Learned estimates of DFT results for real and hypothetical materials (not calculations).

rock salt-structured LiF(110) covered by Ag(001); ML-r2SCAN+rVV10 with HSE06 band edges; electron barrier height: 5.96 eV
orthorhombic perovskite-structured NaTaO3(001) covered by Ag(001); ML-r2SCAN+rVV10 with HSE06 band edges; electron barrier height: 0.21 eV